Machine-learning estimates for real and hypothetical materials (not simulated directly)

monoclinic Ca2Pd3Si [#10] by ML-r²SCAN => highest plasma frequency 4.56 eV
orthorhombic SrNb5Fe2Mo [#55] by ML-r²SCAN => highest plasma frequency 2.97 eV
orthorhombic HfSn4Ge2Pd [#47] by ML-r²SCAN => highest plasma frequency 5.16 eV
orthorhombic Ca3MnN3 [#47] by ML-r²SCAN => highest plasma frequency 1.52 eV
trigonal Nb3V4Sn2 [#164] by ML-r²SCAN => highest plasma frequency 1.79 eV
orthorhombic Hf2Pd5In [#55] by ML-r²SCAN => highest plasma frequency 3.19 eV
monoclinic Sc4STeSe2 [#10] by ML-r²SCAN => highest plasma frequency 3.59 eV
triclinic VNiPt4 [#1] by ML-r²SCAN => highest plasma frequency 3.38 eV
tetragonal Zr2Sc3Al5InRh2 [#123] by ML-r²SCAN => highest plasma frequency 3.42 eV
BaMg9Y3 [C2/m] by ML-r²SCAN => highest plasma frequency 3.12 eV
tetragonal Sr2CaLa [#99] by ML-r²SCAN => highest plasma frequency 1.73 eV
monoclinic Sc3Zr2TaN6 [#12] by ML-r²SCAN => highest plasma frequency 6.29 eV